antimony(0001) grown on cadmium diarsenide (100) by ML-r²SCAN+rVV10 (remark: this method failed a lab check) => work per unit area to separate the interface into two free surfaces 0.5 J/m2
monolayer palladium diselenide supported on nickel(100) by ML-r²SCAN+rVV10 => energy per unit area to separate the interface into unrelaxed slabs 3.4 J/m2
La<sub>2</sub>Ti<sub>4</sub>N<sub>3</sub> (No. 166) by ML-DFT (r2SCAN) => predicted band gap 0.0 eV
Ag<sub>8</sub>IrRu<sub>3</sub>O<sub>16</sub> (No. 166) by ML-DFT-LDA => bulk modulus 145 GPa
HgCdSi2As4 (I-4) by ML-DFT (r2SCAN) => electronic dielectric constant 14
Mn<sub>2</sub>(SeO<sub>4</sub>)<sub>3</sub> (No. 14) by ML-r²SCAN+U => enthalpy of formation -1.1 eV/atom
BiAlO3/LaScO3 on KTa0.5Nb0.5O3(001) by an ML model of a dielectric-dependent hybrid + spin-orbit coupling (remark: this method failed a lab check) => barrier height for electrons going from BiAlO<sub>3</sub> to LaScO<sub>3</sub> 2.9 eV
Mo, isolated Ru impurity by ML-DFT (r2SCAN) => solution energy relative to the elemental solute 0.6 eV